Estimates from a network trained on simulations for real and hypothetical materials (not calculations)

ML-r2SCAN+rVV10 and r2SCAN predicts that SrScAgTe$_2$Se in Cmcm has a m$_{pol}$ (holes) of 0.4 m₀.
ML-r2SCAN+rVV10 and r2SCAN predicts that BaIn$_2$Te$_4$ in P4/nbm has a m$_{pol}$ (holes) of 0.7 m₀.
ML-r2SCAN+rVV10 and r2SCAN predicts that Ta$_2$Sb$_6$W$_4$S$_{21}$ in Imm2 has a m$_{pol}$ (holes) of 1.6 m₀.
ML-r2SCAN+rVV10 and r2SCAN gives Mg$_3$SnTe$_4$ in I$\bar{4}$2m a m$_{pol}$ (holes) of 1.1 m₀.
ML-DFT-r2SCAN predicts that SrAg$_2$SiSeTe$_3$ in P1 has a m$_{pol}$ (holes) of 0.4 m₀.
ML-r2SCAN+rVV10 and r2SCAN gives RaB2Te4 in I-43m a m$_{pol}$ (holes) of 0.9 m₀.
ML-DFT-r2SCAN gives Bi$_2$Cr$_3$O$_{12}$ in C2/c a m$_{pol}$ (holes) of 6 m₀.
ML-DFT-r2SCAN gives Ca$_2$Sc$_2$O$_5$ in C2/m a m$_{pol}$ (holes) of 4 m₀.
ML-r2SCAN+rVV10 and r2SCAN predicts that TeSe$_3$O in P1 has a m$_{pol}$ (holes) of 1.5 m₀.
ML-DFT-r2SCAN predicts that BaRa$_7$Pt$_2$O$_{12}$ in P2/m has a m$_{pol}$ (holes) of 5 m₀.
ML-DFT-r2SCAN predicts that SrLi$_2$SiOS$_3$ in P1 has a m$_{pol}$ (holes) of 3.1 m₀.
ML-DFT-r2SCAN gives ZrPtSn in P3 a m$_{pol}$ (holes) of 1.2 m₀.
ML-DFT-r2SCAN predicts that CdZnGeO4 in P4122 has a m$_{pol}$ (holes) of 6 m₀.
ML-r2SCAN+rVV10 and r2SCAN predicts that GaO in R3m has a m$_{pol}$ (holes) of 1.0 m₀.
ML-r2SCAN+rVV10 and r2SCAN gives CsYU$_3$Ag$_3$SeS$_{10}$ in I$\bar{4}$ a m$_{pol}$ (holes) of 3.1 m₀.
ML-r2SCAN+rVV10 and r2SCAN gives chalcopyrite lithium gallium diselenide a m$_{pol}$ (holes) of 0.7 m₀.
ML-DFT-r2SCAN predicts that MgGa2CSO5 in R-3 has a m$_{pol}$ (holes) of 14 m₀.
ML-DFT-r2SCAN gives Na$_2$Pb$_3$S$_4$ in C2/c a m$_{pol}$ (holes) of 1.0 m₀.
ML-r2SCAN+rVV10 and r2SCAN predicts that YLiTeS in R$\bar{3}$m has a m$_{pol}$ (holes) of 1.0 m₀.
ML-DFT-r2SCAN predicts that ZnP$_2$ (zinc diphosphide) in I4$_1$22 has a m$_{pol}$ (holes) of 0.37 m₀.
ML-DFT-r2SCAN gives Ca$_3$SbPrO$_3$ in P6$_3$/mmc a m$_{pol}$ (holes) of 0.8 m₀.
ML-DFT-r2SCAN gives BeAl$_2$SeS$_3$ in P1 a m$_{pol}$ (holes) of 1.4 m₀.
ML-r2SCAN+U predicts that SmCoTeO$_6$ in P312 has a m$_{pol}$ (holes) of 13 m₀.
ML-DFT-r2SCAN gives double perovskite Ca$_2$LuSbO$_6$ a m$_{pol}$ (holes) of 8 m₀.